{"compound": "InₓAl₁₋ₓSb (x = 0.875)/InAs heterojunction, pseudomorphic on In₀.₂₅Al₀.₇₅Sb(001)", "method": "ML-HSE06 + SOC", "remark": "this method failed a lab check", "electron barrier from the first layer into the second [eV]": -0.9}
{"compound": "BaGa₂GeTe₅", "space_group": "I4̄", "system": "Ga hopping between interstitial positions, ion charge: 1, path: the easiest", "method": "ML-HSE06 on a learned potential's paths", "migration barrier [eV]": 0.6}
{"compound": "CoSn2 on GaAs(001)", "method": "ML-r²SCAN with HSE06 band edges", "remark": "this method failed a lab check", "electron barrier [eV]": 0.7}
{"compound": "amorphous Ge21Te49Se30", "method": "ML-r²SCAN+D3", "remark": "a learned potential made the glass", "predicted gap without tail states [eV]": 1.2}
{"compound": "HgCdTe₂", "space_group": "C2/m", "method": "ML-DFT-r2SCAN", "shear modulus [GPa]": 9}
{"compound": "amorphous Ca₀.₆₇Ti₀.₂Si₀.₁₃O₁.₃₃", "method": "ML-DFT-r2SCAN", "remark": "a learned potential made the glass", "formation energy [eV/atom]": -3.2}
{"compound": "Be₃SeS₂", "space_group": "Cmc2₁", "system": "temperature: 300", "method": "ML-r²SCAN+rVV10", "mean lattice thermal conductivity with one isotope of each element at 300 K by the Boltzmann equation in r2SCAN [W/(m K)]": 61}
{"compound": "GeTaO₃", "space_group": "C2/m", "system": "(1 1 0)-oriented surface", "method": "ML-r²SCAN+U+rVV10", "surface energy [J/m²]": 0.6}
{"compound": "Cd₃Se₂S", "space_group": "P3m1", "system": "In(Cd)", "method": "an ML model of the study of a defect (r²SCAN+rVV10, against HSE06's band edges)", "remark": "further charges may be stable", "defect's formation energy in mid-gap, under the growth that favours it [eV]": -0.5}
{"compound": "RuAlCl₆", "space_group": "C2", "method": "ML-r²SCAN+U+rVV10", "mean electron effective mass [electron masses]": 15}
{"compound": "Cs₆OBr₄", "space_group": "R3̄c", "method": "ML-r²SCAN and r²SCAN+rVV10", "static dielectric constant": 6.5}
{"compound": "Ir₂In", "space_group": "Pnma", "system": "neutral v(Ir), at the Ir-rich extreme", "method": "ML-DFT-r2SCAN", "formation energy [eV]": 0.2}
{"compound": "La₄Cu₂O", "space_group": "C2/m", "method": "ML-DFT-r2SCAN", "predicted band gap [eV]": 0.0}
{"compound": "LaₓY₁₋ₓScO₃ (x = 0.5)/KTaO₃ heterojunction, pseudomorphic on YScO₃(001)", "method": "an ML model of a dielectric-dependent hybrid + SOC", "remark": "this method failed a lab check", "hole barrier from the first layer into the second [eV]": 0.1}
{"compound": "MgUF₆", "space_group": "P6₃mc", "method": "ML-r²SCAN+U", "remark": "without LO-TO splitting", "highest zone-center phonon frequency [cm⁻¹]": 585}
{"compound": "BaCaCu₂O₄", "space_group": "P1", "method": "ML-r²SCAN+rVV10", "formation energy [eV per atom]": -1.9}
{"compound": "Na₄NH", "space_group": "Pcca", "method": "ML-DFT-r2SCAN", "remark": "without LO-TO splitting", "highest zone-center phonon frequency [cm⁻¹]": 970}
{"compound": "YZr₂As₃", "space_group": "P6₃/mmc", "system": "(101̄0)-oriented surface", "method": "an ML model of the study of adsorption in HSE06+D4 (starting from r²SCAN's structures)", "adsorption energy of CO by HSE06+D4 [eV]": -1.3}
{"compound": "amorphous Si₀.₅₃Mg₀.₃₄Zr₀.₁₃O₁.₆₆", "method": "ML-r²SCAN+rVV10", "remark": "a learned potential made the glass", "Young's modulus [GPa]": 93}
{"compound": "Mn₃Be₉Ni₈Rh₄", "space_group": "R3m", "method": "ML-DFT-r2SCAN", "bulk modulus [GPa]": 186}
{"compound": "Rb₃LaBi₂Te₆", "space_group": "C2/m", "method": "ML-DFT-HSE06", "predicted band gap [eV]": 2.3}
{"compound": "MgY₄Al₆O₁₆", "space_group": "C2", "method": "ML-DFT-r2SCAN", "electronic permittivity by r2SCAN": 3.4}
{"compound": "amorphous Zr82W18 oxide", "method": "ML-r²SCAN+rVV10", "remark": "a learned potential made the glass", "formation energy [eV/atom]": -3.3}
{"compound": "SrIn₂Se₄", "space_group": "Pmna", "method": "ML-DFT-r2SCAN", "hole mass [m_e]": 1.1}
{"compound": "Sn₂TiO₆", "space_group": "P4₂/mnm", "method": "ML-DFT-r2SCAN", "hole mass [m_e]": 1.6}
{"compound": "amorphous Ba₀.₈₄Ti₀.₀₉Ga₀.₀₇O₁.₁₂₅", "method": "ML-r²SCAN+rVV10", "remark": "a learned potential made the glass", "density [g/cm³]": 5.4}
{"compound": "TiPdO4", "space_group": "Pnc2", "method": "ML-DFT-r2SCAN", "bulk modulus [GPa]": 213}
{"compound": "orthorhombic ytterbium orthoaluminate", "method": "ML-DFT-r2SCAN", "shear modulus [GPa]": 128}
{"compound": "CaTe₂O₇", "space_group": "Imma", "method": "ML-DFT-r2SCAN", "formation energy [eV per atom]": -1.5}
{"compound": "cubic HoTe(100) on top of cubic MgAl₂O₄(100)", "method": "ML-r²SCAN+rVV10", "remark": "this method failed a lab check", "work of separation [J/m²]": 1.7}
{"compound": "amorphous Cu₄₅Si₅₅", "method": "ML-DFT-r2SCAN", "remark": "a learned potential made the glass; the modulus is about 15% above a fully relaxed glass's", "Young's modulus [GPa]": 101}
{"compound": "La", "space_group": "P63/mmc", "system": "dilute Ca solute", "method": "ML-DFT-r2SCAN", "heat of solution from its element [eV]": 0.2}